Machine-learning estimates for possibly hypothetical materials

BaSr5P5RuO21 [P-3] by ML-r2SCAN -> F$_{vib}$ including zero-point energy at 1000 K -201 meV per atom
TaNb$_{3}$Ru$_{4}$ [C2/m, monoclinic] by ML-r2SCAN -> F$_{vib}$ including zero-point energy at 1000 K -395 meV per atom
La$_{2}$ZrO$_{5}$ [Pnma, orthorhombic] by ML-r2SCAN -> F$_{vib}$ including zero-point energy at 1000 K -269 meV per atom
Ga$_{2}$Ge$_{2}$O$_{7}$ [C2/c, monoclinic] by ML-r2SCAN -> F$_{vib}$ including zero-point energy at 1000 K -190 meV per atom
K$_{2}$NaGaAs$_{2}$ [Ibam, orthorhombic] by ML-r2SCAN+rVV10 -> F$_{vib}$ including zero-point energy at 1000 K -446 meV per atom
lanthanum tetraphosphate (La$_{2}$P$_{4}$O$_{13}$) [C2/c, monoclinic] by ML-r2SCAN -> F$_{vib}$ including zero-point energy at 1000 K -163 meV per atom
K$_{4}$WO$_{2}$(VO$_{4}$)$_{2}$ [P4$_{2}$/nmc, tetragonal] by ML-r2SCAN -> F$_{vib}$ including zero-point energy at 1000 K -287 meV per atom
Ti$_{10}$MnTe$_{10}$ [R$\bar{3}$m, rhombohedral] by ML-r2SCAN -> F$_{vib}$ including zero-point energy at 1000 K -417 meV per atom
NaLi2ScP2 [P-3m1] by ML-r2SCAN -> F$_{vib}$ including zero-point energy at 1000 K -278 meV per atom
YBi$_{2}$O$_{4}$Br [P4/mmm, tetragonal] by ML-r2SCAN -> F$_{vib}$ including zero-point energy at 1000 K -320 meV per atom
Sb2P [P-3m1] by ML-r2SCAN+rVV10 -> F$_{vib}$ including zero-point energy at 1000 K -456 meV per atom
Y$_{4}$Zr$_{3}$O$_{12}$ [P1, triclinic] by ML-r2SCAN -> F$_{vib}$ including zero-point energy at 1000 K -218 meV per atom